Estimates for ideal, clean interfaces

Fd-3m HfW2(100) on P4/nmm BiOCl(001)
functional: estimated r2SCAN+rVV10
remark: this method failed a lab check: work of separation
separation work: 1.06 J m⁻²

Cu$_{3}$Au(110)/SrZn$_{2}$As$_{2}$(0001)
functional: estimated r2SCAN+rVV10
remark: this method failed a lab check: work of separation
separation work: 2.08 J m⁻²

ScSe(100)/YSb(100)
functional: estimated r2SCAN+rVV10
separation work: 0.64 J m⁻²

RuGa$_{2}$(010)/PtAs$_{2}$(110)
functional: estimated r2SCAN+rVV10
separation work: 2.39 J m⁻²

RuAl(110) on PdSi(111) (MnP structure)
functional: estimated r2SCAN+rVV10
remark: this method has passed no lab check, and failed one on pairs that react
ideal work of separation (W$_{sep}$): 3.59 J m⁻²

CoGe(100)/CuAl$_{2}$(101)
functional: estimated r2SCAN+rVV10
separation work: 2.83 J m⁻²

YIr$_{2}$(100)/ThTe(110)
functional: estimated r2SCAN+rVV10
separation work: 3.1 J m⁻²

Mo(100)/Nb$_{3}$Si(100)
functional: estimated r2SCAN+rVV10
separation work: 4.73 J m⁻²